Estimates for ideal, clean interfaces

Q: What does surrogate r2SCAN+rVV10 give for the Pnma SrCO₃(001)/P6̄2m CaP(101̄0) interface?
A: The work of separation is 0.85 J m⁻².

Task: estimate the surrogate r2SCAN+rVV10 result for the Fd3̄m PrMg₂(110)/Fm3̄m InTe(110) interface.
Answer: work of separation 1.99 J m⁻²

Q: What does surrogate r2SCAN+rVV10 give for the Fm3̄m TiC(100)/P4/mmm TiAlN₂(110) [rock salt (100)] interface?
A: The work of separation is 4.02 J m⁻².

Task: estimate the surrogate r2SCAN+rVV10 result for the P6₃/mmc CuS(0001)/P4/mmm FePt(001) interface.
Answer: work of separation 4.18 J m⁻²

Task: estimate the surrogate r2SCAN+rVV10 result for the interface between AgMg(110) and TiSi-terminated Ti₅Si₃(0001) (remark: this method has passed no lab check, and failed one on pairs that react).
Answer: work of separation 2.15 J m⁻²

Q: What does surrogate r2SCAN+rVV10 give for the Cmce CoGe₂(111)/I4₁/amd TiO₂(112) interface (remark: this method failed a lab check: work of separation)?
A: The work of separation is 0.58 J m⁻².

Task: estimate the surrogate r2SCAN+rVV10 result for the interface between Cr(110) and WO₂(111) (remark: this method has passed no lab check, and failed one on pairs that react).
Answer: work of separation 2.92 J m⁻²

Task: estimate the surrogate r2SCAN+rVV10 result for the P3₁12 V₆C₅(0001)/P4/mbm Ta₃B₂(110) interface.
Answer: work of separation 5.8 J m⁻²